Surrogate-model predictions for real and hypothetical materials (not first-principles results)

We ran ML-r2SCAN meta-GGA on Hf3CoNiAuAl3 [P-6] and found that its elastic modulus is 219 GPa.
When Ti2YN2 [C2/c] is calculated with ML-GGA-PBEsol, the elastic modulus is 252 GPa.